Estimates, from a fitted model

Columns: ML-estimated electron effective mass [m₀]; ML-estimated band-gap energy [electron-volts]; ML-estimated bulk modulus [GPa]; ML-estimated Debye characteristic temperature [K]
GeSb2 (I4122): 0.152, 0.31, 40.7, 220
tin monocarbide (SnC): 0.186, 1.6, 139, 460
Sr0.96La0.04CdO3: 0.55, 3.1, 97, 330
Cu0.01Bi1.5In0.5S3: 0.300, 1.2, 41.1, 200
LiSe: 0.440, 1.5, 27.5, 260
CrS3Y (Cmc21): 0.85, 1.1, 88, 380
Cd0.4Ca0.75In1.7Sn0.15O4: 0.275, 3.7, 150, 410
Ge0.15Sn0.85O2: 0.255, 3.8, 215, 560